Machine-learning estimates, not calculations

Crystal	Functional	Remark	W$_{sep}$ [J/m^2]
P4/mbm Hf3Ge2(100) on R-3m LiRhO2(0001)	surrogate r2SCAN+rVV10	this method failed a lab check: work of separation	2.58
perovskite GdGaO$_3$(001)/monoclinic Sr$_2$B$_2$O$_5$(001)	surrogate r2SCAN+rVV10	-	1.77